Calculated results with some random noise added

Within approximate HSE06, the W_Hf-V_O pair in monoclinic HfO2 is found to have a 0/-1 thermodynamic level (from VBM) of 4.6 eV.
Within approximate HSE06, C on O's site next to C on O's site in monoclinic ZrO2 in P21/c (remark: a level of C_O–C_O may be missing) is found to have a fixed-charge binding energy for C_O(-2) + C_O(+2) → C_O–C_O(0) of 4.77 eV.
Within approximate r2SCAN, interstitial Sb atoms in charge state +5 in crystalline InGaZnO4, with Ga and Zn ordered in rows (remark: In r2SCAN a form with the displaced host atom further from the guest, or the host further rearranged, lies up to 0.8 eV below the lowest compact form; The lowest form's or the saddle's largest moves, in the smaller cell and then in HSE06, add up to over 0.8 Å, so HSE06's value is less sure) is found to have a diffusion barrier (along [0 1 0]) of 2.05 eV.
S occupying one Si site with Ge on the Si sublattice as its nearest neighbour in diamond cubic Si was studied in approximate HSE06, where its binding energy (positive if they attract) (between neutral defects) equals -0.2 eV.
A complex of C on the Al sublattice and Cl at a site normally held by O at nearest-neighbour separation in sapphire (Al2O3) was studied in approximate HSE06 (remark: a lower state of C_Al–Cl_O(+3) may be missing; C_Al–Cl_O can rearrange into a lower defect), where its binding energy associated with C_Al(+2) + Cl_O(+1) → C_Al–Cl_O(+3) equals 0.75 eV.
The 1NN complex of Cl at a site normally held by C with one F atom in an interstitial position in 4H-SiC was studied in approximate HSE06 (remark: at or just beyond a band edge in HSE06), where its transition level for -1/-2 relative to the VBM equals 3.13 eV.
The V_O-V_Zr complex in HfZrO4 in Pc (an ordered alloy) was studied in approximate HSE06, where its ε(-2/-3) − E_V equals 4.71 eV.
Within approximate HSE06, the Ca_Ga-V_N pair in wurtzite GaN is found to have a location of ε(+1/0) above the valence band edge of 0.53 eV.
Within approximate HSE06, the 1NN complex of the B_Al substitutional defect with substitutional Y on the Al site in wurtzite AlN is found to have a binding energy (positive if they attract) (B_Al(0) + Y_Al(0) + e⁻ → B_Al–Y_Al(-1)) of 0.58 eV.
Zn atom at an interstitial site with charge +2 in BN in F-43m (zinc-blende) was studied in approximate HSE06, where its hopping barrier for long-range diffusion (in all three dimensions) equals 1.27 eV.